Crystal  Symmetry  Method  Remark  Result
CaMg2N2  Pnma, No. 62  ML-HSE06  -  estimated VBM–CBM gap 2.89 eV
Ca3LaSb2N  P31  ML-r2SCAN+rVV10  -  mh* 0.41 m₀
Ta2Ti3Mn2ReIr4  P4/mmm, No. 123  ML-r2SCAN  -  plasma frequency 3.35 eV
Ho2Er2H10Ru  P42/mmc, No. 131  ML-r2SCAN  -  formation energy from the elements -0.70 eV/atom
F-43m ScPdSb(110) on Fm-3m SrTe(100)  -  ML-r2SCAN+rVV10 with HSE06 band edges  -  valence band offset (film relative to the substrate) 1.73 eV
MoTe2(001) [P21/m]/Ag2SiS3(10-1) [P21/c] contact  -  ML-r2SCAN+rVV10 with HSE06 band edges  this method failed a lab check  φBn 1.45 eV
MgBr2(0001) [P-3m1] deposited on Zn3Mo2O9(001) [P21/m]  -  ML-r2SCAN+rVV10  this method failed a lab check  work of separation 0.24 J/m^2
Ca6HfZr2Ge12Pd9  P3m1, No. 156  ML-r2SCAN  -  plasma frequency 3.44 eV
a-Al2O3-SiO2-La2O3 (molar ratio 48.8:37.4:13.8)  -  ML-HSE06  a learned potential made the glass  estimated band gap including tail states 5.49 eV
HgZrSe2  P21/c, No. 14  ML-r2SCAN  -  electron effective mass 0.52 m₀
KAgZrS3  P21/m  ML-HSE06  -  estimated VBM–CBM gap 1.64 eV
Cs4Cu3F10  C2, No. 5  ML-r2SCAN  without LO-TO splitting  highest optical phonon frequency at Γ 488 cm^-1